crystal & space group & case & theory & remark & result \\
\hline
Al-terminated 211 MAX-type Nb$_{2}$AlC(0001)/iridium(111) interface & - & - & ML-r2SCAN+rVV10 & this method failed a lab check & interface separation energy 5.03 J/m^2 \\
ZnHg7Pb3F22 & Cc & - & ML-r²SCAN & - & effective mass (holes) 9.3 m_e \\
SrMg2P2 & I4/mmm & at 300 K & ML-r²SCAN & - & k$_{L}$ (no isotope scattering) 3.4 W/(m·K) \\
InC on amorphous Al2O3 & - & - & ML-r²SCAN & a learned potential made the glass & W$_{sep}$ (unrelaxed) 0.76 J/m^2 \\
Zr3Au on InAs(001) & - & - & ML-r2SCAN with HSE06 band edges & this method failed a lab check & n-SBH -0.47 eV \\
Ag2NdSi2(110) surface & I4/mmm, tetragonal & - & ML-r²SCAN & - & work function φ 3.91 eV \\
scandium palladium zinc silicide ScPd$_{2}$ZnSi$_{2}$ & P-3m1 & - & ML-r²SCAN & - & shear modulus μ 40.4 GPa \\
Cd$_{3}$Sb$_{3}$As$_{4}$P$_{3}$S$_{6}$ & P2$_{1}$ & - & ML-r2SCAN+D4 & - & ΔE$_{f}$ -0.28 eV per atom \\
Zr2Ga on β-Ga2O3(-201) & - & - & ML-r²SCAN & - & interface energy E$_{int}$ -3.05 J/m^2 \\
RbNaHfTeO6 & F-43m & - & ML-r²SCAN & - & estimated energy band gap 3.15 eV \\
CdS$_{1-x}$Se$_{x}$ (x = 0.375)/In$_{0.0625}$Al$_{0.5}$Ga$_{0.4375}$As$_{0.375}$Sb$_{0.625}$ heterostructure on a (110) In$_{0.3125}$Ga$_{0.6875}$As substrate & - & - & ML-HSE06 + spin-orbit coupling & this method failed a lab check & electron barrier from CdS$_{0.625}$Se$_{0.375}$ into In$_{0.0625}$Al$_{0.5}$Ga$_{0.4375}$As$_{0.375}$Sb$_{0.625}$ 0.88 eV \\
K$_{2}$PtBr$_{4}$ (potassium bromoplatinite) & P4/mmm & migration of the potassium vacancy, ion charge: 1, path: the easiest & ML-HSE06 on a learned potential's paths & - & migration energy barrier 0.49 eV \\
Sn3SiO8 & P3221 & O migration by the vacancy mechanism, charge: 2, path: the easiest & ML-r2SCAN on a learned potential's paths & - & migration energy barrier 0.84 eV \\
titanium lead oxide TiPbO$_{4}$ & Ibca & - & ML-r²SCAN & - & ΔE$_{f}$ -2.10 eV per atom \\
rhodium ditelluride contact to monolayer indium monoselenide & - & - & ML-r2SCAN+rVV10 with HSE06 band edges & this method failed a lab check & n-SBH 0.86 eV \\
C$_{13}$H$_{12}$N$_{2}$O & P-1 & at T = 300 K & ML-r2SCAN+rVV10 & - & k$_{L}$ (no isotope scattering) 1.90 W/(m·K) \\
SmV$_{2}$O$_{9}$I & Pbcm & - & ML-r²SCAN & - & m$_{e}$* 5.1 m_e \\
Ta4NbCo3 & I4/mcm & (001) surface & ML-r²SCAN & - & work function φ 4.25 eV \\
titanium iron germanide Ti$_{4}$Fe$_{4}$Ge$_{7}$ & I4/mmm & - & ML-HSE & - & estimated energy band gap 0.00 eV \\
C$_{12}$H$_{22}$Si$_{2}$ & P2$_{1}$/c & - & ML-r2SCAN+rVV10 & - & effective mass (holes) 5.3 m_e \\
ordered SiTe$_{0.25}$S$_{0.75}$ & P-1 & - & ML-r²SCAN & - & m$_{e}$* 0.40 m_e \\
amorphous Mg68Ge19N13 oxide & - & - & ML-r2SCAN+rVV10 & a learned potential made the glass & energy of formation -2.54 eV per atom \\
amorphous Ta$_{0.52}$Zr$_{0.26}$W$_{0.19}$Ti$_{0.03}$O$_{2.45}$ & - & - & ML-r²SCAN & a learned potential made the glass & static relative permittivity ε$_{r}$ 17.4 \\
tetragonal cadmium tin phosphide (110)/tetragonal copper indium diselenide (110) heterojunction, fit 2 & - & - & ML-r2SCAN+rVV10 with HSE06 band edges & - & hole barrier from CdSnP$_{2}$ into CuInSe$_{2}$ -0.12 eV \\